{"compound": "PdAuAg₄", "space_group": "P4/mmm", "method": "ML-r²SCAN", "universal anisotropic index": 1.69}
{"compound": "IrSi₄Al", "space_group": "I4/mcm", "method": "ML-r²SCAN", "universal anisotropic index": 0.77}
{"compound": "C2H7O2N3", "space_group": "P-1", "method": "ML-r²SCAN", "universal anisotropic index": 3.8}
{"compound": "Re2C", "space_group": "P63/mmc", "method": "ML-r²SCAN", "universal anisotropic index": 0.142}
{"compound": "HgZrSeS₂", "space_group": "C2/m", "method": "ML-r2SCAN+rVV10", "universal anisotropic index": 3.1}
{"compound": "Cr₂CuAs₅Se₁₄", "space_group": "C2/m", "method": "ML-r2SCAN+rVV10", "universal anisotropic index": 2.66}
{"compound": "Nb8B8O31S", "space_group": "Cm", "method": "ML-r2SCAN+U", "universal anisotropic index": 0.48}
{"compound": "Sr4SiIrRh2O12", "space_group": "R3", "method": "ML-r²SCAN", "universal anisotropic index": 0.34}
{"compound": "Tl₉In₃O₂", "space_group": "P3̄m1", "method": "ML-r²SCAN", "universal anisotropic index": 0.82}
{"compound": "Y₃Tm₂Ir₇Rh₂", "space_group": "P3̄m1", "method": "ML-r²SCAN", "universal anisotropic index": 0.31}
{"compound": "Be₂Co₄SiSnMo₂Ru₂", "space_group": "R3m", "method": "ML-r²SCAN", "universal anisotropic index": 0.104}
{"compound": "Lu₆P₂N", "space_group": "P2₁/c", "method": "ML-r²SCAN", "universal anisotropic index": 0.32}